Values estimated by a neural network for possibly hypothetical materials (not calculations).

With ML-r2SCAN+rVV10, we obtain for Ir8As8Te3Se5 in R3 (at 300 K) a monoisotopic lattice thermal conductivity of 16.2 W/(m·K).
With ML-DFT (r2SCAN), we obtain for Br$_2$Ca$_2$O$_6$Sr$_2$Te in No. 1 (at 300 kelvin) a monoisotopic lattice thermal conductivity of 1.23 W/(m·K).
With ML-DFT (r2SCAN), we obtain for CsRbPbSi in I41/a (temperature: 300) a direction-averaged phonon thermal conductivity of the isotopically pure crystal at 300 K from the Boltzmann transport equation with r2SCAN of 0.250 W/(m·K).
With ML-r2SCAN+rVV10, we obtain for the francium protactinium arsenide FrPaAs$_2$ in No. 166 (at 300 kelvin) a monoisotopic lattice thermal conductivity of 3.14 W/(m·K).
Calculations on the zinc yttrium gallium oxide Zn$_3$YGaO$_6$ in No. 160 (at 300 kelvin) with ML-DFT (r2SCAN) yield a monoisotopic lattice thermal conductivity of 17.7 W/(m·K).
Calculations on Ce$_2$GeIn$_2$La$_2$O$_{12}$ in No. 107 with ML-DFT (r2SCAN) yield a direction-averaged phonon thermal conductivity of the isotopically pure crystal at 300 K from the Boltzmann transport equation with r2SCAN of 2.97 W/(m·K).
Calculations on Cs2Au2P2S6 in C2/m (at 300 K) with ML-DFT (r2SCAN) yield a monoisotopic lattice thermal conductivity of 0.59 W/(m·K).
With ML-DFT (r2SCAN), we obtain for the barium aluminum oxide Ba$_2$Al$_2$O$_5$ in No. 12 (at 300 kelvin) a monoisotopic lattice thermal conductivity of 2.92 W/(m·K).
With ML-r2SCAN+rVV10, we obtain for Rb3GaS3 in C2/m a direction-averaged phonon thermal conductivity of the isotopically pure crystal at 300 K from the Boltzmann transport equation with r2SCAN of 0.58 W/(m·K).
With ML-r2SCAN+rVV10, we obtain for BiMnS$_3$SbSe in No. 36 (temperature: 300) a direction-averaged phonon thermal conductivity of the isotopically pure crystal at 300 K from the Boltzmann transport equation with r2SCAN of 1.04 W/(m·K).
Calculations on Ba2Tl3InSe2S6 in P31m (temperature: 300) with ML-r2SCAN+rVV10 yield a direction-averaged phonon thermal conductivity of the isotopically pure crystal at 300 K from the Boltzmann transport equation with r2SCAN of 0.67 W/(m·K).
Calculations on Fe$_2$GaIn$_3$La$_6$O$_{18}$ in No. 8 (at 300 kelvin) with ML-DFT (r2SCAN) yield a monoisotopic lattice thermal conductivity of 2.56 W/(m·K).
Calculations on the indium sulfide InS in No. 187 with ML-r2SCAN+rVV10 yield a direction-averaged phonon thermal conductivity of the isotopically pure crystal at 300 K from the Boltzmann transport equation with r2SCAN of 12.0 W/(m·K).
With ML-DFT (r2SCAN), we obtain for the magnesium gallium aluminum selenide MgGaAlSe$_4$ in No. 82 (at 300 kelvin) a monoisotopic lattice thermal conductivity of 7.7 W/(m·K).
Calculations on CaGa2O4 in P21/c with ML-DFT (r2SCAN) yield a direction-averaged phonon thermal conductivity of the isotopically pure crystal at 300 K from the Boltzmann transport equation with r2SCAN of 2.09 W/(m·K).
With ML-DFT (r2SCAN), we obtain for the magnesium lead oxide Mg$_5$Pb$_3$O$_{11}$ in No. 2 a direction-averaged phonon thermal conductivity of the isotopically pure crystal at 300 K from the Boltzmann transport equation with r2SCAN of 3.5 W/(m·K).
Calculations on the calcium vanadium oxide Ca$_3$V$_2$O$_8$ in No. 18 (temperature: 300) with ML-DFT (r2SCAN) yield a direction-averaged phonon thermal conductivity of the isotopically pure crystal at 300 K from the Boltzmann transport equation with r2SCAN of 2.01 W/(m·K).
Calculations on the rubidium gold hafnium sulfide RbAuHfS$_3$ in No. 63 (temperature: 300) with ML-DFT (r2SCAN) yield a direction-averaged phonon thermal conductivity of the isotopically pure crystal at 300 K from the Boltzmann transport equation with r2SCAN of 1.63 W/(m·K).
With ML-r2SCAN+rVV10, we obtain for Al$_2$Mn$_3$S$_3$Se$_6$Zn$_3$ in No. 25 (temperature: 300) a direction-averaged phonon thermal conductivity of the isotopically pure crystal at 300 K from the Boltzmann transport equation with r2SCAN of 7.7 W/(m·K).
Calculations on Ca2Se3SO10 in Cm (at 300 K) with ML-r2SCAN+rVV10 yield a monoisotopic lattice thermal conductivity of 1.05 W/(m·K).
Calculations on Mg3Np6S11 in P-3m1 (at 300 K) with ML-DFT (r2SCAN) yield a monoisotopic lattice thermal conductivity of 3.4 W/(m·K).
Calculations on Ag$_2$CaGeS$_4$ in No. 23 (at 300 kelvin) with ML-r2SCAN+rVV10 yield a monoisotopic lattice thermal conductivity of 0.62 W/(m·K).
With ML-r2SCAN+rVV10, we obtain for AgNbS3 in P31 (at 300 K) a monoisotopic lattice thermal conductivity of 1.62 W/(m·K).
Calculations on La$_3$NbO$_{15}$P$_2$Zn$_3$ in No. 2 (at 300 kelvin) with ML-DFT (r2SCAN) yield a monoisotopic lattice thermal conductivity of 1.64 W/(m·K).
With ML-DFT (r2SCAN), we obtain for the magnesium platinum oxide MgPtO$_3$ in No. 148 (at 300 kelvin) a monoisotopic lattice thermal conductivity of 22.6 W/(m·K).
Calculations on ZnSrTe2 in R3m (temperature: 300) with ML-r2SCAN+rVV10 yield a direction-averaged phonon thermal conductivity of the isotopically pure crystal at 300 K from the Boltzmann transport equation with r2SCAN of 2.11 W/(m·K).
With ML-DFT (r2SCAN), we obtain for Sr2Li2Al7Ge3N13 in P21/c a direction-averaged phonon thermal conductivity of the isotopically pure crystal at 300 K from the Boltzmann transport equation with r2SCAN of 6.5 W/(m·K).
Calculations on La6WO12 in Pbam (at 300 K) with ML-DFT (r2SCAN) yield a monoisotopic lattice thermal conductivity of 2.86 W/(m·K).
Calculations on LiGaTiSiO6 in Cm (temperature: 300) with ML-DFT (r2SCAN) yield a direction-averaged phonon thermal conductivity of the isotopically pure crystal at 300 K from the Boltzmann transport equation with r2SCAN of 6.2 W/(m·K).
With ML-DFT (r2SCAN), we obtain for O$_{12}$P$_4$RbYb in No. 14 (at 300 kelvin) a monoisotopic lattice thermal conductivity of 1.20 W/(m·K).
With ML-DFT (r2SCAN), we obtain for the calcium magnesium cadmium arsenide CaMgCdAs$_2$ in No. 1 (at 300 kelvin) a monoisotopic lattice thermal conductivity of 2.05 W/(m·K).
Calculations on MgS$_3$Si in No. 15 (at 300 kelvin) with ML-DFT (r2SCAN) yield a monoisotopic lattice thermal conductivity of 4.6 W/(m·K).